These calculated values have been blurred a little, so none is exact

{"formula": "monoclinic HfO2", "case": "nearest-neighbor pair of interstitial F and Ca replacing a Hf atom", "xc": "approximate HSE06", "remark": "Ca_Hf–F_i(-1) can rearrange into a lower defect; the host may rearrange around Ca_Hf–F_i(-1); Ca_Hf–F_i can rearrange into a lower defect; the host may rearrange around Ca_Hf(0); the host may rearrange around F_i(0); F_i can rearrange into a lower defect", "binding energy of the neutral pair [eV]": 0.98}
{"formula": "θ-Al2O3", "case": "V_O vacancy beside a F atom occupying an O site", "xc": "approximate HSE06", "stabilization energy of the pair in F_O(+1) + v_O(0) → F_O–v_O(+1) [eV]": 0}
{"formula": "HfZrO4", "sg": "Pc", "case": "Al on Hf's site next to N on O's site, an ordered alloy", "xc": "approximate HSE06", "neutral-state association energy [eV]": 1.81}
{"formula": "diamond cubic Si", "sg": "Fd-3m", "case": "complex of Au substituting for Si and S at a Si site", "xc": "approximate HSE06", "binding energy of the pair in charge state +1 [eV]": 1.93}
{"formula": "wurtzite AlN", "case": "nearest-neighbor pair of the N vacancy and a Hf atom occupying an Al site", "xc": "approximate HSE06", "binding energy (positive if they attract) (Hf_Al(+1) + v_N(-1) → Hf_Al–v_N(0)) [eV]": 2.44}
{"formula": "wurtzite GaN", "case": "complex of a single F atom replacing N and S substituting for N at nearest-neighbour separation", "xc": "approximate HSE06", "binding energy at E_F = mid-gap [eV]": -0.91}
{"formula": "monoclinic ZrO2", "case": "complex of gallium replacing a zirconium atom and a F_i interstitial", "xc": "approximate HSE06", "remark": "F_i can rearrange into a lower defect", "pair binding energy for a Fermi level at mid-gap [eV]": 0.23}